The following values are all machine-learning estimates of the named functional's results, rather than calculations or measurements. Some random noise has been added.

The binding energy E$_b$ for neutral pair from neutral constituents (positive if bound) that ML-predicted HSE06 hybrid DFT assigns to the B–B complex ($\mathrm{B_{i}}$–$\mathrm{B_{Si}}$) in zinc-blende Si$_{0.5}$Ge$_{0.5}$ (an ordered alloy) is 2.52 eV.
The predicted pair binding energy (neutral defects, positive means attraction) for a substitutional arsenic atom complexed with a substitutional nickel atom in diamond cubic Si, using ML-predicted HSE06 hybrid DFT, is about 1.68 eV.
The value we adopt for the ML-predicted HSE06 hybrid DFT interstitial detachment energy (cost of moving the added interstitial far from the cluster, all species neutral) of a single H interstitial attached to a complex of one vacancy and three Sb on adjoining lattice sites in α-Ge is 1.7 eV.
Evaluating the E_b (positive if bound) for neutral defects for the Zn–Ni complex (Zn_Ge–Ni_i) in diamond-cubic germanium (Fd-3m) with ML-predicted HSE06 hybrid DFT gives about 1.3 eV.
[ML-predicted HSE06 hybrid DFT] The E$_{b}$ (neutral defects, isolated defects minus complex) for B$_\text{Si}$-Al$_\text{i}$ in zinc-blende SiGe (#216, an ordered alloy) is 1.8 eV.
System: the (Cr<sub>i</sub> + In<sub>Si</sub>) complex in zinc blende Si<sub>0.5</sub>Ge<sub>0.5</sub> (F-43m, alloy with ordered site occupancy); functional: ML-predicted HSE06 hybrid DFT; binding energy (positive if they attract) (between neutral defects): 0.9 eV.
The ML-predicted HSE06 hybrid DFT functional places the attachment energy (one extra neutral interstitial joining a neutral cluster, positive if bound) for diamond-cubic Ge (Fd-3m) containing interstitial Pt attached to the dopant-decorated vacancy SbV at 3.8 eV.
The short answer is that the ML-predicted HSE06 hybrid DFT binding energy (positive if they attract) (between neutral defects) for C on Si's site next to interstitial Co in diamond cubic Si (Fd-3m) is about 0.57 eV.
With ML-predicted HSE06 hybrid DFT, the pair binding energy for neutral defects (> 0 is attractive) for the N(Ge)-Y(Ge) complex in α-Ge is 3.10 eV.
In the case of the (Nb$_{i}$ + V$_{Ge}$) complex in diamond-cubic germanium, the E$_{bind}$ for neutral defects (> 0 is attractive) from ML-predicted HSE06 hybrid DFT is 3.0 eV.
This section concerns Bi on Si's site next to N on Si's site in zinc-blende SiGe (F-43m, an ordered alloy), whose association energy for neutral defects (energy released on pairing) in ML-predicted HSE06 hybrid DFT is 0.6 eV.
Question: For a vacant site bordered by two Te and two Bi in substitutional positions in diamond cubic Si (Fd-3m), what is the total binding energy (neutral cluster relative to all its separate neutral parts, positive if bound) in ML-predicted HSE06 hybrid DFT? Answer: 8.80 eV.
In this work, the association energy (energy released on pairing) for neutral defects for the Mn–Ge complex (Mn_i–Ge_Si) in Si at the ML-predicted HSE06 hybrid DFT level is 0.15 eV.
The ML-predicted HSE06 hybrid DFT binding energy for neutral pair from neutral constituents (energy cost of separating the pair) for the B–W complex (B_Si–Wᵢ) in diamond cubic Si is about 1.5 eV.
Result for aluminum in an interstitial position complexed with a bismuth atom occupying a silicon lattice site in zinc-blende SiGe (atomically ordered alloy), ML-predicted HSE06 hybrid DFT level, E_bind for neutral defects (positive means attraction): 0.3 eV.
What does ML-predicted HSE06 hybrid DFT give for the complex binding energy (neutral pair from neutral constituents, energy released on pairing) of phosphorus at a substitutional site paired with antimony at a substitutional site (PSi–SbSi) in diamond cubic elemental silicon? 0.34 eV.
The ML-predicted HSE06 hybrid DFT result for the total binding energy (neutral cluster relative to all its separate neutral parts, positive if bound) of a complex of one vacancy and two Se and two Ga on adjoining lattice sites in silicon (Si) is 8.0 eV.
For the total binding energy (neutral cluster relative to all its separate neutral parts, positive if bound) of the C2Zn2V complex in Si, ML-predicted HSE06 hybrid DFT yields 4.43 eV.
